Learned estimates of DFT results (not calculations)

At the ML-DD-RSH-CAM level, a vanadium atom occupying an Y lattice site in Y3ScO6 (space group R-3, No. 148) (remark: further charges may be stable) shows a charge-state transition level (0/-) referenced to the VBM of 4.95 eV. At the ML-DD-RSH-CAM level, the point defect V_F in Ca3HfF10 (space group Cmcm, No. 63) (remark: further charges may be stable) shows a charge-state transition level (0/-) referenced to the VBM of 9.34 eV. According to ML-r2SCAN with HSE06 band edges, the point defect I_O in Ca4Au2Ge2O11 (space group C2, No. 5) (remark: further charges may be stable) has a charge-state transition level (0/-) referenced to the VBM of 2.76 eV. According to ML-r2SCAN+rVV10 with HSE06 band edges, S vacancy in Cs4B9S9 (space group C2) (remark: further charges may be stable) has a charge-state transition level (0/-) referenced to the VBM of 3.39 eV. At the ML-HSE06 level, Pb on Tl's site in RbTlSe2 (space group Pbca) (remark: further charges may be stable) shows a charge-state transition level (0/-) referenced to the VBM of 1.18 eV. At the ML-r2SCAN with HSE06 band edges level, N on O's site in CuInO2 (space group R-3m) (remark: further charges may be stable) shows a charge-state transition level (0/-) referenced to the VBM of 0.61 eV. According to ML-HSE06, the point defect Li_Ca in SrCa2O3 (space group C2/c, No. 15) (remark: further charges may be stable) has a charge-state transition level (0/-) referenced to the VBM of 0.59 eV. According to ML-HSE06, the point defect N_Se in BaY2SnSe6 (space group Ima2, No. 46) (remark: further charges may be stable) has a charge-state transition level (0/-) referenced to the VBM of 0.49 eV.